U₆Pu₃Tm₄Ba₃K₉O₃₆ in C2/c by ML-r2SCAN => n-type DOS effective mass 16.0 m0
TiCd₂O₄ in Fddd by ML-r2SCAN => n-type DOS effective mass 0.39 m0
Bi₂Ca₆O₁₁ in P1 by ML-r2SCAN => n-type DOS effective mass 0.64 m0
CuH₄As₂O₄ in P2₁/c by ML-r2SCAN+rVV10 => n-type DOS effective mass 13.6 m0
Sc3InSe6 in C222 by ML-r2SCAN+rVV10 => n-type DOS effective mass 1.10 m0
TaNdO₄ in C2/c by ML-r2SCAN => n-type DOS effective mass 1.87 m0
C₁₀H₂₂MgN₄O₁₆P₄ in P1̄ by ML-r2SCAN+rVV10 => n-type DOS effective mass 10.6 m0
K2SnBr6 in P21/c by ML-r2SCAN+rVV10 => n-type DOS effective mass 0.59 m0
VNiAsO₆ in P312 by ML-r2SCAN => n-type DOS effective mass 2.58 m0
Zr₂Sr₂Si₃O₁₂ in P2₁3 by ML-r2SCAN => n-type DOS effective mass 3.3 m0
Bi₆AgCI₁₂ in R3̄ by ML-r2SCAN+rVV10 => n-type DOS effective mass 0.97 m0
PdK₂Na₂Cl₆ in C2/m by ML-r2SCAN+rVV10 => n-type DOS effective mass 9.9 m0